Machine-learning estimates, not calculations

crystal; theory; remark; work of separation W_sep [J m⁻²]
cubic TaIr3(100)/orthorhombic PdGe(101) junction; ML-r2SCAN+rVV10; -; 3.98
orthorhombic NiB(010)/orthorhombic Rh2S3(010) junction; ML-r2SCAN+rVV10; this method failed a lab check: work of separation; 1.65